Estimates for ideal, clean interfaces

Crystal & Theory & Remark & W_sep [J/m^2] \\
\hline
IrSi(010)/GaSb(110) junction & surrogate r2SCAN+rVV10 & this method failed a lab check: work of separation & 1.89 \\
InGaAs2(100) [zincblende (110)]/Sr2In2O5(100) junction & surrogate r2SCAN+rVV10 & - & 2.05 \\
Ru(10-10)/RbNdS2(10-14) junction & surrogate r2SCAN+rVV10 & this method failed a lab check: work of separation & 1.67 \\
Rh(100)/Nb5N6(10-10) junction & surrogate r2SCAN+rVV10 & - & 4.84 \\
Sc3InN(110)/CaCN2(01-12) junction & surrogate r2SCAN+rVV10 & this method failed a lab check: work of separation & 1.26 \\
Zr5Si3(0001)/AlB2-type YSi2(11-20) junction & surrogate r2SCAN+rVV10 & - & 2.84 \\
Fm-3m Ni(110) on Pmna PdP2O6(010) & surrogate r2SCAN+rVV10 & this method failed a lab check: work of separation & 1.1 \\
VP(10-10)/CdZnTe2(100) [zincblende (110)] junction & surrogate r2SCAN+rVV10 & this method failed a lab check: work of separation & 0.5 \\
Al(100)/Fe3C(110) junction & surrogate r2SCAN+rVV10 & - & 3.34 \\
I4/mcm CuAl2(211) on Fm-3m KCl(100) & surrogate r2SCAN+rVV10 & this method failed a lab check: work of separation & 0.32 \\
Ta3N5(110)/SrSb2O6(10-12) junction & surrogate r2SCAN+rVV10 & - & 1.6 \\
ScAlN2(100) [wurtzite (11-20)]/ScVO4(110) junction & surrogate r2SCAN+rVV10 & - & 1.44 \\
MgAg(100)/Hf5Ge3(0001) junction & surrogate r2SCAN+rVV10 & - & 2.52 \\
Pm-3m MgAu(110) on P41212 Ti5Si4(001) & surrogate r2SCAN+rVV10 & - & 2.26 \\
ZrRu(111)/AuZn(110) junction & surrogate r2SCAN+rVV10 & - & 3.6 \\
I4/mcm V5Si3(100) on Pm-3m BaMoO3(100) & surrogate r2SCAN+rVV10 & - & 3.66 \\